Machine-learning estimates (not calculations).

[ML-r²SCAN+rVV10] KGaTe2 in Fdd2, (313) surface: ionization energy = 4.82 eV
[ML-r²SCAN] Ac1 H2 La1 N2 Na2 O2 in P-3m1: electronic permittivity by r2SCAN = 3.96
[ML-r²SCAN] Mn1 Nb2 Ru1 in Fm-3m: predicted band gap = 0.00 eV
[ML-HSE06+SOC] AlAs1−xSbx (x = 0.25)–In0.3125Al0.6875As0.5625Sb0.4375 heterointerface on a (110) GaP0.375Sb0.625 substrate (remark: this method failed a lab check): hole barrier from the first layer into the second = -0.41 eV
[ML-r²SCAN+rVV10 with HSE06 band edges] P6/mmm YSi2(11-20) on P21/m V2O5(001) (remark: this method failed a lab check): electron barrier = 0.29 eV
[ML-r²SCAN, quasi-harmonic to first order] Mg9 Mn3 N8 in Pnma: mean linear thermal expansion at 300 K by r2SCAN = 10.0 10⁻⁶/K
[ML-r²SCAN on a learned potential's paths] Gd1 O6 Sc3 in P2_12_12_1, scandium vacancy diffusion, ion charge: 2, path: the easiest: migration barrier = 2.15 eV
[ML-HSE] Ag2CdHfO4 in I-4, (100) surface, from the bulk band edges: ionization energy = 6.79 eV
[ML-GW (G0W0@r²SCAN)] BeIn2SiP4 in I-4: predicted band gap = 2.24 eV
[ML-r²SCAN] Ta5W6Mo in Immm, (001) surface: work function = 4.77 eV
[ML-r²SCAN] Ca3 In4 Si2 in P-62m: phonon-limited resistivity at 300 K = 50 μΩ cm
[ML-r²SCAN] In3 Te2 in C2/m: plasma frequency = 3.26 eV
[ML-r²SCAN+rVV10 with HSE06 band edges] film of thulium oxysulfide (0001) on copper zinc germanium sulfide (001) (remark: 4f levels left out): valence offset (film less substrate) = -1.06 eV
[ML-HSE] Cr3 Ni1 O6 Rb2 in R-3m: predicted band gap = 3.29 eV
[ML-DD-RSH-CAM] Ag1 Cd1 Cu1 Si1 Te4 in I-4, gadolinium on the cadmium site (remark: further charges may be stable; 4f levels left out): transition level above valence band (+1/0) = 1.30 eV
[ML-r²SCAN] SrB2O4 in C2/c: electronic permittivity = 2.67
[ML-r²SCAN+rVV10] F2 S1 Sn1 in Pm: shear modulus = 15.5 GPa
[ML-r²SCAN] (100) Bi2 Ge1 O5 surface in P2_1/c, from the bulk band edges: ionization energy = 6.06 eV
[ML-r²SCAN] Al6 Lu2 O27 P6 in Imm2, at 300 kelvin: isotopically pure lattice thermal conductivity = 5.0 W/(m K)
[ML-r²SCAN with HSE06 band edges] CaIn2O4 in Fd-3m, Rh on In's site (remark: further charges may be stable): transition level above valence band (+1/0) = 1.65 eV
[ML-r²SCAN] (211) Ba1 Cd12 Ni3 Te16 surface in I-43m: surface energy = 0.37 J/m²
[ML-r²SCAN and r²SCAN+rVV10] NaCeTe2 in R-3m: electronic permittivity = 6.18
[ML-r²SCAN] YAlSeO6 in P-31c: hole mass = 5.5 m_e
[an ML model of a dielectric-dependent hybrid+SOC] SrSnO3/Sr0.5Ba0.5TiO3 on YInO3(001) (remark: this method failed a lab check): electron barrier from the first layer into the second = -0.14 eV